Machine-learning estimates, not calculations

crystal  space group  system  method  result
SiC  P63mc  Fe_Si–V_Si complex carrying total charge 0, 4H  ML-r2SCAN  rate-limiting migration barrier 4.66 eV
zinc-blende GaP  -  As interstitial carrying total charge +1  ML-estimated HSE06  hopping barrier for long-range diffusion 0.65 eV
HfSiO4  I41/amd  interstitial P diffusion, zircon-type, charge +1  ML-estimated r2SCAN  migration energy 1.15 eV
bulk hexagonal BN  -  +2 state of Ru in interstitial configuration  ML-estimated r2SCAN  migration energy 0.7 eV
Cu2O  Pn-3m  migration of interstitial Cd, cuprite, charge +2  ML-estimated r2SCAN  migration enthalpy 0.38 eV
zinc-blende GaSb  -  Ge_Ga + V_Ga complex in the +2 charge state  ML-estimated r2SCAN  migration enthalpy 1.9 eV
bixbyite In2O3  -  mobile interstitial Ni in the 0 charge state  surrogate HSE06  migration enthalpy 0.92 eV
GeO2  -  As on interstitial sites, q = +3, rutile  ML-predicted HSE06  activation energy for migration 2.01 eV
La2O3  -  Ta(i) in charge state +5, hexagonal  estimated r2SCAN  migration barrier 1.94 eV
C  Fd-3m  Se(i) in the 0 charge state, diamond-cubic  estimated r2SCAN  migration energy 5.25 eV
MgO  Fm-3m  Cl_O–V_O pair in charge state +1, rock-salt  ML-r2SCAN  migration barrier 4.78 eV
fluorite CaF2  -  0 state of mobile interstitial Cu  ML-estimated r2SCAN  migration barrier 1.08 eV
BAs  F-43m  hydrogen migration by the interstitial mechanism, zinc-blende, charge +1  ML-r2SCAN  migration energy 0.59 eV
θ-Al2O3  -  C(i) carrying total charge 0  ML-estimated r2SCAN  energy barrier for diffusion (excluding formation) 1.53 eV
ZnTe  F-43m  Pt migration by the interstitial mechanism, zinc-blende, charge 0  ML-estimated r2SCAN  migration barrier 0.63 eV